Machine-learning estimates, not calculations

* Cmcm TiSi2(001) on Pm-3m FeNi3(100): ML-predicted r²SCAN+rVV10 work of interfacial separation 4.58 J/m²
* P6_3/mmc MnSb(10-11) on P-62m TaN(10-11): ML-predicted r²SCAN+rVV10 work of interfacial separation 2.14 J/m²
* P6_3/mmc Ru(0001) on Pm-3m SrTiO3(100): ML-predicted r²SCAN+rVV10 (remark: this method failed a lab check: work of separation) work of interfacial separation 1.85 J/m²
* P6_3/mmc WB2(0001) on 4H SiC(10-10): ML-predicted r²SCAN+rVV10 (remark: this method failed a lab check: work of separation) work of interfacial separation 4.43 J/m²
* P-6m2 NbN(10-10) on P63/mmc Mo2GaC(10-12): ML-predicted r²SCAN+rVV10 work of interfacial separation 2.67 J/m²
* P4/nmm LaCuOS(001) on P4/nmm LaOF(100): ML-predicted r²SCAN+rVV10 work of interfacial separation 1.09 J/m²
* P-3m1 Ta2C(10-10) on P63/mmc Ho(10-10): ML-predicted r²SCAN+rVV10 work of interfacial separation 4.57 J/m²
* Pm-3n Cr3Si(100) on Cmcm TaB(010): ML-predicted r²SCAN+rVV10 work of interfacial separation 5.92 J/m²
* Bi(0001) on a LiGaO2(010) substrate: ML-predicted r²SCAN+rVV10 (remark: this method failed a lab check: a work of adhesion's change between two substrates) work of separation (WoS) 0.43 J/m²
* Pm-3m ScAl3(100) on P-3m1 CaZn2As2(10-11): ML-predicted r²SCAN+rVV10 (remark: this method failed a lab check: work of separation) work of interfacial separation 1.23 J/m²
* Pm-3m NdHg(110) on C2/m TiO(20-1): ML-predicted r²SCAN+rVV10 work of interfacial separation 2 J/m²
* Pm-3m HfIr3(110) on F-43m ZnSe(110): ML-predicted r²SCAN+rVV10 (remark: this method failed a lab check: work of separation) work of interfacial separation 2.52 J/m²